Machine-learning estimates, not calculations

Crystal; Space group; System; Method; Remark; Result
4H-SiC; -; nearest-neighbor pair of a vacancy on the silicon site and a gold atom occupying a silicon site; ML-predicted HSE06; shallow levels aren't counted; transition level above valence band (+1/0) 0.15 eV
HfO2; Pca21; substitutional O on the Hf site directly beside Cu at a site normally held by Hf; estimated HSE06; -; binding energy (positive if they attract) (Cu_Hf(-3) + O_Hf(-1) → Cu_Hf–O_Hf(-4)) 0.43 eV